NaNbS$_{3}$/silver niobate heterojunction on a (001) PrScO$_{3}$ substrate by an ML model of a dielectric-dependent hybrid + spin-orbit coupling (remark: this method failed a lab check) -> barrier height for holes going from NaNbS$_{3}$ to AgNbO$_{3}$ -0.54 eV
strontium stannate/AgTa$_{0.25}$Nb$_{0.75}$O$_{3}$ heterojunction on a (001) Ba$_{0.5}$Pb$_{0.5}$TiO$_{3}$ substrate by an ML model of a dielectric-dependent hybrid + spin-orbit coupling (remark: this method failed a lab check) -> barrier height for holes going from SrSnO$_{3}$ to AgTa$_{0.25}$Nb$_{0.75}$O$_{3}$ -1.37 eV
PbHf$_{0.75}$Ti$_{0.25}$O$_{3}$/Ba$_{0.5}$Pb$_{0.5}$TiO$_{3}$ heterojunction on a (001) Ba$_{0.5}$Ca$_{0.5}$HfO$_{3}$ substrate by an ML model of a dielectric-dependent hybrid + spin-orbit coupling (remark: this method failed a lab check) -> barrier height for holes going from PbHf$_{0.75}$Ti$_{0.25}$O$_{3}$ to Ba$_{0.5}$Pb$_{0.5}$TiO$_{3}$ 0.10 eV
Ba$_{0.5}$Sr$_{0.5}$TiO$_{3}$/K$_{0.5}$Na$_{0.5}$SbO$_{3}$ heterojunction on a (001) PbZr$_{0.5}$Ti$_{0.5}$O$_{3}$ substrate by an ML model of a dielectric-dependent hybrid + spin-orbit coupling (remark: this method failed a lab check) -> barrier height for holes going from Ba$_{0.5}$Sr$_{0.5}$TiO$_{3}$ to K$_{0.5}$Na$_{0.5}$SbO$_{3}$ 0.74 eV
β-AlGaO$_{3}$/β-AlIn$_{0.25}$Ga$_{0.75}$O$_{3}$ heterojunction on a (−201) β-Ga$_{2}$O$_{3}$ substrate by an ML model of a dielectric-dependent hybrid + spin-orbit coupling (remark: this method failed a lab check) -> barrier height for holes going from β-AlGaO$_{3}$ to β-AlIn$_{0.25}$Ga$_{0.75}$O$_{3}$ -0.14 eV
Na0.5Ag0.5TaO3/Ca0.5Pb0.5Sn0.25Ti0.75O3 on LaAlO3(001) by an ML model of a dielectric-dependent hybrid + spin-orbit coupling (remark: this method failed a lab check) -> barrier height for holes going from Na$_{0.5}$Ag$_{0.5}$TaO$_{3}$ to Ca$_{0.5}$Pb$_{0.5}$Sn$_{0.25}$Ti$_{0.75}$O$_{3}$ -0.76 eV
β-Al$_{1.25}$Ga$_{0.75}$O$_{3}$/β-Al$_{0.5}$In$_{0.5}$GaO$_{3}$ heterojunction on a (010) β-Al$_{1.5}$In$_{0.25}$Ga$_{0.25}$O$_{3}$ substrate by an ML model of a dielectric-dependent hybrid + spin-orbit coupling (remark: this method failed a lab check) -> barrier height for holes going from β-Al$_{1.25}$Ga$_{0.75}$O$_{3}$ to β-Al$_{0.5}$In$_{0.5}$GaO$_{3}$ -0.35 eV
KTa$_{0.25}$Nb$_{0.75}$O$_{3}$/barium stannate heterojunction on a (001) BaTiO$_{3}$ substrate by an ML model of a dielectric-dependent hybrid + spin-orbit coupling (remark: this method failed a lab check) -> barrier height for holes going from KTa$_{0.25}$Nb$_{0.75}$O$_{3}$ to BaSnO$_{3}$ 0.53 eV
β-Al$_{0.75}$Ga$_{1.25}$O$_{3}$/β-Al$_{0.75}$In$_{0.5}$Ga$_{0.75}$O$_{3}$ heterojunction on a (001) β-Al$_{0.25}$In$_{0.25}$Ga$_{1.5}$O$_{3}$ substrate by an ML model of a dielectric-dependent hybrid + spin-orbit coupling (remark: this method failed a lab check) -> barrier height for holes going from β-Al$_{0.75}$Ga$_{1.25}$O$_{3}$ to β-Al$_{0.75}$In$_{0.5}$Ga$_{0.75}$O$_{3}$ -0.11 eV
sodium niobate/BiGaO$_{3}$ heterojunction on a (001) SrTiO$_{3}$ substrate by an ML model of a dielectric-dependent hybrid + spin-orbit coupling (remark: this method failed a lab check) -> barrier height for holes going from NaNbO$_{3}$ to BiGaO$_{3}$ -1.01 eV
Sr$_{0.5}$Pb$_{0.5}$Ti$_{0.75}$Ge$_{0.25}$O$_{3}$/lead titanate heterojunction on a (001) LSAT substrate by an ML model of a dielectric-dependent hybrid + spin-orbit coupling (remark: this method failed a lab check) -> barrier height for holes going from Sr$_{0.5}$Pb$_{0.5}$Ti$_{0.75}$Ge$_{0.25}$O$_{3}$ to PbTiO$_{3}$ -0.12 eV
β-Al$_{0.75}$Ga$_{1.25}$O$_{3}$/β-Al$_{1.5}$Ga$_{0.5}$O$_{3}$ heterojunction on a (010) β-Al$_{0.5}$Ga$_{1.5}$O$_{3}$ substrate by an ML model of a dielectric-dependent hybrid + spin-orbit coupling (remark: this method failed a lab check) -> barrier height for holes going from β-Al$_{0.75}$Ga$_{1.25}$O$_{3}$ to β-Al$_{1.5}$Ga$_{0.5}$O$_{3}$ 0.15 eV